Estimates, from a fitted model

# ML-estimated band-gap energy [eV]; ML-estimated optical dielectric constant; ML-estimated melting point T_m [kelvins]; ML-estimated Debye temperature [K]
NaTi$_{2}$NdO$_{6}$ | 3.33, 4.98, 1910, 560
LiCuPO$_{4}$ | 3.29, 3.08, 1166, 519
La$_{8}$CrTe$_{13}$Br | 0.73, 10.2, 1619, 195
Li$_{4}$PbBr$_{6}$ | 3.86, 3.72, 725, 171
ZnFeGe$_{4}$Bi$_{2}$Te$_{9}$ | 0.40, 23.4, 810, 181
Rb2ReH9 | 5.51, 2.76, 595, 204
B$_{3}$S$_{3.88}$Se$_{0.12}$ | 2.71, 4.83, 784, 292
Nd$_{2}$AsMnO$_{6}$ | 2.29, 4.32, 1739, 420